Rough figures, taken from calculations and perturbed at random

InGaZnO4 (P2/m), F interstitial paired with F substituting for O at nearest-neighbour distance, an ordered alloy | approximate HSE06 (remark: F_i(+1) can rearrange into a lower defect; F_i can rearrange into a lower defect) | fixed-charge binding energy (q = +2): 0.2 eV
4H-SiC (P63mc), F_C substitution paired with a vacant Si site | approximate HSE06 (remark: v_Si can rearrange into a lower defect) | binding energy for E_F pinned at the valence band's top: 3.27 eV
C (Fd-3m), Sn_C-C_i complex | approximate HSE06 (remark: Sn_C–C_i(0) may not be converged) | binding energy for E_F pinned at mid-gap: 2.15 eV
tungstenite (WS2) (P63/mmc), vacancy of S next to a vacancy of S | approximate HSE06 (remark: v_S–v_S(-2) has its parts in two layers) | pair binding energy for a Fermi level at the conduction band's bottom: 0.13 eV
monoclinic HfO2, Li interstitial beside Lu replacing a Hf atom | approximate HSE06 | pair binding energy (Lu_Hf(-1) + Li_i(+1) → Lu_Hf–Li_i(0)): 0.58 eV
bixbyite In2O3 (Ia-3), complex of the O vacancy and a vacant O site | approximate HSE06 | binding energy (positive if they attract) (v_O(+2) + v_O(+2) → v_O–v_O(+4)): -1.38 eV
cuprite Cu2O, Cl at an O site paired with Cl at an O site | approximate HSE06 (remark: the host may rearrange around Cl_O(-1)) | energy lowering upon pairing, Cl_O(-1) + Cl_O(+1) → Cl_O–Cl_O(0): 1.01 eV
zinc-blende ZnS, Cl on S's site next to Na on Zn's site | approximate HSE06 | E_B (neutral): 4.05 eV
quartz (SiO2) (P3221), nearest-neighbor pair of Zr at a Si site and C at a Si site | approximate HSE06 | complex binding energy, C_Si(0) + Zr_Si(-1) → C_Si–Zr_Si(-1): 1.95 eV
monoclinic ZrO2 (P21/c), Al on Zr's site next to Ca on Zr's site | approximate HSE06 (remark: the host may rearrange around Al_Zr–Ca_Zr(0); the host may rearrange around Ca_Zr(0)) | neutral-state association energy: 1.36 eV
α-GaN, Be at a site normally held by Ga immediately neighbouring a single Ga vacancy | approximate HSE06 (remark: Be_Ga–v_Ga(0) can rearrange into a lower defect; Be_Ga–v_Ga can rearrange into a lower defect) | binding energy associated with Be_Ga(-1) + v_Ga(+1) → Be_Ga–v_Ga(0): 0.61 eV
fluorite CaF2, complex of a F interstitial and interstitial H | approximate HSE06 (remark: the host may rearrange around F_i(+1)) | binding energy for E_F pinned at the host's own trapped hole's level: -0.39 eV